ML estimates for possibly hypothetical materials.

Calculations on PbScSeGa in #160 with ML-r²SCAN yield an average interband contribution to Im(ε) in the 800–2500 nm range of 16.9. With ML-r²SCAN, we obtain for SrInGe6SbRh6 in P4/nmm an average interband contribution to Im(ε) in the 800–2500 nm range of 32.6. With ML-r2SCAN+rVV10, we obtain for PtAsBr in #131 an average interband contribution to Im(ε) in the 800–2500 nm range of 8.8. Calculations on Pd4Sn in Fdd2 with ML-r²SCAN yield an average interband contribution to Im(ε) in the 800–2500 nm range of 37.6. With ML-r²SCAN, we obtain for Ca2Rh3P3 in #59 an average interband contribution to Im(ε) in the 800–2500 nm range of 29.4. Calculations on Ce2Ag13Pd2Rh2Au2 in #19 with ML-r²SCAN yield an average interband contribution to Im(ε) in the 800–2500 nm range of 44.1. With ML-r²SCAN, we obtain for Ca5Zn10Cu9B6 in #160 an average interband contribution to Im(ε) in the 800–2500 nm range of 50.5. With ML-r²SCAN, we obtain for Chevrel-phase TbMo6S8 an average interband contribution to Im(ε) in the 800–2500 nm range of 2.5. Calculations on HfPd3Al2 in #65 with ML-r²SCAN yield an average interband contribution to Im(ε) in the 800–2500 nm range of 31.4. Calculations on Hf2ScBiN in #123 with ML-r²SCAN yield an average interband contribution to Im(ε) in the 800–2500 nm range of 29.9. With ML-r²SCAN, we obtain for In2Sn4As3Pd3 in Cmc21 an average interband contribution to Im(ε) in the 800–2500 nm range of 46.8. With ML-r²SCAN, we obtain for Sr3Ag3In8 in #71 an average interband contribution to Im(ε) in the 800–2500 nm range of 36.6. Calculations on Ti9Ge5Si2 in #121 with ML-r²SCAN yield an average interband contribution to Im(ε) in the 800–2500 nm range of 31.8. Calculations on V2CrCu2Pd4 in P4 with ML-r²SCAN yield an average interband contribution to Im(ε) in the 800–2500 nm range of 50.2. With ML-r²SCAN, we obtain for Mg2Pd2P in #127 an average interband contribution to Im(ε) in the 800–2500 nm range of 20.9. Calculations on Nb2ZnGa in #139 with ML-r²SCAN yield an average interband contribution to Im(ε) in the 800–2500 nm range of 28.6.